Task: estimate the ML-r2SCAN+U+rVV10 result for the (011) surface of MgSeO4·5H2O (space group P-1) (from the bulk band edges).
Answer: ionization energy 7.7 eV

Task: estimate the ML-HSE06 result for a (001)-oriented surface of barium scandium selenide (BaSc$_{2}$Se$_{4}$) (space group Pmmn, orthorhombic) (from the bulk band edges).
Answer: ionization energy 5.4 eV

Task: estimate the ML-HSE06 result for a (001)-oriented surface of sodium aluminum tin germanide (NaAlSn$_{4}$Ge) (space group P1, triclinic) (from the bulk band edges).
Answer: ionization energy 4.0 eV

Q: What does ML-HSE06 give for a (001)-oriented VMoTeO$_{6}$ surface (space group P2$_{1}$2$_{1}$2, orthorhombic) (from the bulk band edges)?
A: The ionization energy is 7.4 eV.

Task: estimate the ML-r²SCAN result for a (114)-oriented Be$_{2}$GeSiN$_{4}$ surface (space group I$\bar{4}$, tetragonal) (from the bulk band edges).
Answer: ionization energy 6.9 eV

Q: What does ML-r²SCAN give for a (10$\bar{1}$7)-oriented surface of lithium aluminum oxide (LiAlO$_{2}$) (space group R$\bar{3}$m, rhombohedral) (from the bulk band edges)?
A: The ionization energy is 6.2 eV.

Task: estimate the ML-r²SCAN result for a (101)-oriented BeSb$_{2}$O$_{6}$ surface (space group P4$_{2}$/mnm, tetragonal) (from the bulk band edges).
Answer: ionization energy 8.0 eV

Q: What does ML-HSE06 give for a (101)-oriented RbBaPS$_{4}$ surface (space group Pnma, orthorhombic) (from the bulk band edges)?
A: The ionization energy is 5.4 eV.